# Estimates from a network trained on simulations for possibly hypothetical materials

According to ML-HSE, Ru3Pd2Ag10Sc5O25 (space group P21) has a predicted band gap of 0.65 eV. According to ML-HSE, La2SiON2Cl2 (space group I-4) has an electronic permittivity of 4.25. According to ML-r²SCAN, PtSnGa2Y (space group P4/mbm) has a plasma frequency of 4.43 eV. At the ML-HSE06 on a learned potential's paths level, Na_i diffusion in MgNa2GeSe4 (space group I-42m) (ion charge: 1, path: the easiest) shows a migration barrier of 0.19 eV. At the ML-r²SCAN level, Zn7Ta3As2O18 (space group P1) shows a hole mass of 8.2 m_e. According to ML-r2SCAN+rVV10 with HSE06 band edges, Pm incorporated on the Mg sublattice (Pm_Mg) in Bi4Mg5Ba (space group P-3m1) (remark: further charges may be stable; 4f levels left out) has a transition level above valence band (+1/0) of 0.53 eV. At the ML-r2SCAN+rVV10 level, Ba2Li3ScIn4Te8 (space group P1) shows a formation energy of -1.06 eV per atom. At the ML-r2SCAN+rVV10 level, Y4C3 (space group I-43d) shows a shear modulus of 40.5 GPa. At the ML-r2SCAN+rVV10 level, Bi3Sr2 (space group Pnna) (remark: without LO-TO splitting) shows a highest zone-center phonon of 135 cm⁻¹. According to ML-r2SCAN+rVV10 with HSE06 band edges, the RuO2(110)–ML SnS interface (remark: this method failed a lab check) has an electron barrier of 1.25 eV. According to ML-r2SCAN+rVV10, bilayer Ca(OH)2 (remark: this method failed a lab check) has a work of separation of 0.461 J/m². According to ML-r2SCAN with HSE06's shift, Nb0.53Pb0.25Zn0.22O1.8 glass (remark: a learned potential made the glass; this method failed a lab check) has a predicted Tauc gap of 3.94 eV. At the ML-r2SCAN+rVV10 level, NpNbHgPbBr11 (space group P-1) shows a predicted band gap of 0.79 eV. According to ML-r2SCAN+rVV10 with HSE06 band edges, the Sr-ended orthorhombic perovskite-structured SrHfO3(010)–Pb(111) interface has an electron barrier of 2.75 eV. At the ML-HSE level, MgHfI3Cl3 (space group R3) shows a predicted band gap of 3.37 eV. At the ML-r2SCAN+D4 level, WTaNa5S8 (space group P-4) shows a static dielectric constant of 7.3.